Output of a DFT surrogate:

lanthanum scandium hafnium phosphide La2ScHfP4 (C2/m, #12); ML-r2SCAN (remark: without LO-TO splitting); maximum zone-center phonon frequency (no LO-TO splitting): 322 1/cm
Tl2Sn10HgOsBr28 (P-1); ML-r2SCAN+rVV10 (remark: without LO-TO splitting); maximum zone-center phonon frequency (no LO-TO splitting): 217 1/cm
radium strontium iron oxide RaSrFe4O8 (Cmc21, #36); ML-r2SCAN+U (remark: without LO-TO splitting); maximum zone-center phonon frequency (no LO-TO splitting): 789 1/cm
Cd4B6O13 (I-43m, #217); ML-HSE06 (remark: without LO-TO splitting); maximum zone-center phonon frequency (no LO-TO splitting): 1099 1/cm
rhodium bromide RhBr3 (R-3c, #167); ML-r2SCAN (remark: without LO-TO splitting); maximum zone-center phonon frequency (no LO-TO splitting): 255 1/cm
lithium barium hafnium telluride Li2BaHfTe4 (I-42m, #121); ML-HSEsol (remark: without LO-TO splitting); maximum zone-center phonon frequency (no LO-TO splitting): 304 1/cm
potassium europium oxide KEuO2 (R-3m, #166); ML-HSE06 (remark: without LO-TO splitting); maximum zone-center phonon frequency (no LO-TO splitting): 454 1/cm
Er2Zr2Nb2Cr2MoO20 (P-1, #2); ML-r2SCAN (remark: without LO-TO splitting); maximum zone-center phonon frequency (no LO-TO splitting): 939 1/cm
sodium chromium fluoride NaCrF6 (P-1, #2); ML-r2SCAN+U (remark: without LO-TO splitting); maximum zone-center phonon frequency (no LO-TO splitting): 698 1/cm
indium chromium fluoride InCrF6 (C2/m, #12); ML-r2SCAN+U (remark: without LO-TO splitting); maximum zone-center phonon frequency (no LO-TO splitting): 644 1/cm
MgNiGe2O6 (P1); ML-r2SCAN+U (remark: without LO-TO splitting); maximum zone-center phonon frequency (no LO-TO splitting): 768 1/cm
Ti8InSn2GeIr2 (Pm); ML-r2SCAN (remark: without LO-TO splitting); maximum zone-center phonon frequency (no LO-TO splitting): 317 1/cm
KAcN2H2 (R-3m); ML-r2SCAN (remark: without LO-TO splitting); maximum zone-center phonon frequency (no LO-TO splitting): 3163 1/cm
Tl3Co(CrO2)6 (Fm-3, #202); ML-r2SCAN+U (remark: without LO-TO splitting); maximum zone-center phonon frequency (no LO-TO splitting): 697 1/cm
Ti2GeSi (P63/mmc, #194); ML-r2SCAN (remark: without LO-TO splitting); maximum zone-center phonon frequency (no LO-TO splitting): 408 1/cm
LiV2AgSb4Se12 (P212121); ML-r2SCAN+rVV10 (remark: without LO-TO splitting); maximum zone-center phonon frequency (no LO-TO splitting): 342 1/cm
tungsten telluride W5Te4 (Cmce, #64); ML-r2SCAN (remark: without LO-TO splitting); maximum zone-center phonon frequency (no LO-TO splitting): 241 1/cm
La4Sb2O9 (P1, #1); ML-r2SCAN (remark: without LO-TO splitting); maximum zone-center phonon frequency (no LO-TO splitting): 681 1/cm
bismuth niobium oxide BiNbO4 (C2/c, #15); ML-r2SCAN (remark: without LO-TO splitting); maximum zone-center phonon frequency (no LO-TO splitting): 798 1/cm
In2Ca2O7 (Fdd2); ML-r2SCAN+U (remark: without LO-TO splitting); maximum zone-center phonon frequency (no LO-TO splitting): 899 1/cm
KBe3Nb3O5F12 (P21/c, #14); ML-r2SCAN (remark: without LO-TO splitting); maximum zone-center phonon frequency (no LO-TO splitting): 1121 1/cm
calcium manganese telluride Ca4MnTe5 (I-4, #82); ML-r2SCAN+rVV10 (remark: without LO-TO splitting); maximum zone-center phonon frequency (no LO-TO splitting): 205 1/cm
Zn7BeTeSe7 (R3m); ML-r2SCAN (remark: without LO-TO splitting); maximum zone-center phonon frequency (no LO-TO splitting): 446 1/cm
Sr4BiO7 (P21); ML-r2SCAN (remark: without LO-TO splitting); maximum zone-center phonon frequency (no LO-TO splitting): 629 1/cm
GaLu(PO4)2 (C2, #5); ML-r2SCAN (remark: without LO-TO splitting); maximum zone-center phonon frequency (no LO-TO splitting): 1184 1/cm
Ag2BiAsS4 (Imma); ML-r2SCANh (remark: without LO-TO splitting); maximum zone-center phonon frequency (no LO-TO splitting): 266 1/cm
TiTe3O8 (Ia-3, #206); ML-HSE06 (remark: without LO-TO splitting); maximum zone-center phonon frequency (no LO-TO splitting): 884 1/cm
Si7IrO16 (P1); ML-r2SCAN (remark: without LO-TO splitting); maximum zone-center phonon frequency (no LO-TO splitting): 1215 1/cm
Ba2Sr(AsO4)2 (R-3m, #166); ML-r2SCAN (remark: without LO-TO splitting); maximum zone-center phonon frequency (no LO-TO splitting): 848 1/cm
K2Rb2Li2Co2O5 (P21, #4); ML-r2SCAN+U (remark: without LO-TO splitting); maximum zone-center phonon frequency (no LO-TO splitting): 683 1/cm
Hg2FeO2(ScO3) (Pbam, #55); ML-r2SCAN+U (remark: without LO-TO splitting); maximum zone-center phonon frequency (no LO-TO splitting): 683 1/cm
RbAlHf2O6 (P2/m); ML-r2SCAN0 (remark: without LO-TO splitting); maximum zone-center phonon frequency (no LO-TO splitting): 869 1/cm